{"formula": "ReO3 on SiGe(001)", "xc": "ML-r²SCAN with HSE06 band edges", "remark": "this method failed a lab check", "φBn [eV]": 0.76}
{"formula": "ZrZn2 on Si(001), with segregated Sc", "xc": "ML-r²SCAN with HSE06 band edges", "remark": "this method failed a lab check", "φBn [eV]": 0.22}
{"formula": "ReSi/α-Ga2O3(0001)", "xc": "ML-r²SCAN with HSE06 band edges", "remark": "this method failed a lab check", "φBn [eV]": 0.49}
{"formula": "NbAl3/H-terminated diamond(110)", "xc": "ML-r²SCAN with HSE06 band edges", "remark": "this method failed a lab check", "φBn [eV]": 4.91}
{"formula": "Cr3Si/AlGaN2(10-10)", "xc": "ML-r²SCAN with HSE06 band edges", "remark": "this method failed a lab check", "φBn [eV]": 1.72}
{"formula": "ZrGe/diamond(111)", "xc": "ML-r²SCAN with HSE06 band edges", "remark": "this method failed a lab check", "φBn [eV]": 3.97}
{"formula": "LaSi/CdZnTe2(110)", "xc": "ML-r²SCAN with HSE06 band edges", "remark": "this method failed a lab check", "φBn [eV]": 0.23}
{"formula": "Os/AlGaN2(0001)", "xc": "ML-r²SCAN with HSE06 band edges", "remark": "this method failed a lab check", "φBn [eV]": 2.65}
{"formula": "BaSi6 on ZnTe(110)", "xc": "ML-r²SCAN with HSE06 band edges", "remark": "this method failed a lab check", "φBn [eV]": 0.90}
{"formula": "Nb3In/AlN(000-1)", "xc": "ML-r²SCAN with HSE06 band edges", "remark": "this method failed a lab check", "φBn [eV]": 1.91}
{"formula": "Zr5Si3/β-Ga2O3(001)", "xc": "ML-r²SCAN with HSE06 band edges", "remark": "this method failed a lab check", "φBn [eV]": -0.04}
{"formula": "ZrBi/GaSb(110)", "xc": "ML-r²SCAN with HSE06 band edges", "remark": "this method failed a lab check", "φBn [eV]": 0.29}
{"formula": "MgCu2 on Ge(111)", "xc": "ML-r²SCAN with HSE06 band edges", "remark": "this method failed a lab check", "φBn [eV]": 0.52}
{"formula": "ZrRu/AlGaSb2(110)", "xc": "ML-r²SCAN with HSE06 band edges", "remark": "this method failed a lab check", "φBn [eV]": 0.36}
{"formula": "Ti2AlC/3C-SiC(001)", "xc": "ML-r²SCAN with HSE06 band edges", "remark": "this method failed a lab check", "φBn [eV]": 0.20}
{"formula": "LaZn4 on GaN(10-10)", "xc": "ML-r²SCAN with HSE06 band edges", "remark": "this method failed a lab check", "φBn [eV]": 1.00}
{"formula": "NbB/GaAs(001)", "xc": "ML-r²SCAN with HSE06 band edges", "remark": "this method failed a lab check", "φBn [eV]": 0.63}
{"formula": "ScNi2Ga on β-Ga2O3(-201)", "xc": "ML-r²SCAN with HSE06 band edges", "remark": "this method failed a lab check", "φBn [eV]": -0.25}
{"formula": "Sn/c-BN(001)", "xc": "ML-r²SCAN with HSE06 band edges", "remark": "this method failed a lab check", "φBn [eV]": 3.26}
{"formula": "GdB2/GaSb(001)", "xc": "ML-r²SCAN with HSE06 band edges", "remark": "this method failed a lab check; 4f levels left out", "φBn [eV]": 0.24}
{"formula": "ScP/Ge(110)", "xc": "ML-r²SCAN with HSE06 band edges", "remark": "this method failed a lab check", "φBn [eV]": 0.48}
{"formula": "LaPt2/AlSb(001)", "xc": "ML-r²SCAN with HSE06 band edges", "remark": "this method failed a lab check", "φBn [eV]": 0.77}
{"formula": "IrGa/Si(110)", "xc": "ML-r²SCAN with HSE06 band edges", "remark": "this method failed a lab check", "φBn [eV]": 0.64}
{"formula": "MgAu on ZnO(10-10)", "xc": "ML-r²SCAN with HSE06 band edges", "remark": "this method failed a lab check", "φBn [eV]": -0.14}